entry: Cu₂FeTl | ML-estimated elastic constant C11 | 100 GPa
Using As₅ErLi₄O₁₁? Its ML-estimated C11 is 59 gigapascals.